Estimated by a model fitted to DFT

When Pm-3m RuAl(110) on Fm-3m LaTe(100) is calculated with ML-estimated r²SCAN+rVV10, the work of separation is 2.1 J/m².
We ran ML-estimated r²SCAN+rVV10 on zinc-blende ZnTe(110) with a rhombohedral KSmS$_2$(10-14) overlayer and found that its work of separation is 0.4 J/m².
When TiO$_2$(100) [P4$_2$/mnm] with a rhombohedral ZnSnF$_6$(11-20) overlayer is calculated with ML-estimated r²SCAN+rVV10, the work of separation is 1.1 J/m².
We ran ML-estimated r²SCAN+rVV10 on face-centered cubic Ni(100) with a rhombohedral NiS(10-11) overlayer and found that its work of separation is 3.1 J/m².
When Fm-3m ScSe(100) on P63/mmc VP(10-10) is calculated with ML-estimated r²SCAN+rVV10, the work of separation is 1.4 J/m².
We ran ML-estimated r²SCAN+rVV10 on P63/mmc Ti3AlC2(0001) on P63/mmc Hf(0001) and found that its work of separation is 4.2 J/m².
When monoclinic Ni$_3$Sn$_4$(001) with a tetragonal Ni$_2$B(110) overlayer is calculated with ML-estimated r²SCAN+rVV10, the work of separation is 3.2 J/m².
When P21/m TaSe3(001) on Fm-3m LiI(110) is calculated with ML-estimated r²SCAN+rVV10 (remark: this method failed a lab check: work of separation), the work of separation is 0.2 J/m².
When hexagonal Ru$_2$B$_3$(10-12) with a fcc Pt(100) overlayer is calculated with ML-estimated r²SCAN+rVV10, the work of separation is 5 J/m².
When orthorhombic BaPd(010) with a rhombohedral Ti$_5$Al$_2$C$_3$(0001) overlayer is calculated with ML-estimated r²SCAN+rVV10, the work of separation is 1.9 J/m².
When Imma Zn2SnO4(101) [spinel (111)] on Pnma CaH2(001) is calculated with ML-estimated r²SCAN+rVV10, the work of separation is 1.9 J/m².
When cubic LaN(100) with an α-W(111) overlayer is calculated with ML-estimated r²SCAN+rVV10 (remark: this method failed a lab check: work of separation), the work of separation is 2.9 J/m².